A fitted model's guesses for real and hypothetical materials (not first-principles results)

ML-r2SCAN with HSE06 band edges gives As vacancy in Zn2Ge2SbAs3 [C2] (in the growth that favours it most) (remark: further charges may be stable) a defect formation energy at mid-gap of 1.66 eV.
an ML model of the study of a defect (r2SCAN, against HSE06's band edges) predicts that P replacing O in VUAgO6 [No. 14] (remark: further charges may be stable) has a defect formation energy at mid-gap under the most favorable growth conditions of 7.22 eV.
ML-r2SCAN with HSE06 band edges predicts that O vacancy in BaLaON [Pca21] (in the growth that favours it most) (remark: further charges may be stable) has a defect formation energy at mid-gap of 0.10 eV.
ML-r2SCAN with HSE06 band edges predicts that As vacancy in InAs [P63mc] (in the growth that favours it most) (remark: further charges may be stable) has a defect formation energy at mid-gap of 1.74 eV.